Surrogate-model predictions for materials that may not exist.

Calculations on Au3GdO6 (P-1) with ML-r2SCAN yield a B0 of 103 GPa.

Calculations on the V-terminated trivanadium silicide (001)–indium(101) interface with ML-r²SCAN+rVV10 (remark: this method failed a lab check) yield an interface separation energy of 2.5 J m-2.

Calculations on a lutetium monosilicide contact to c-BN(001) with ML-r2SCAN yield an interface energy of 3.0 J m-2.

With ML-r²SCAN with HSE06's shift, we obtain for a-Ta0.53Bi0.28Ti0.19Ox (remark: a learned potential made the glass; this method failed a lab check) an estimated optical band gap Eg from the Tauc plot of 4.1 eV.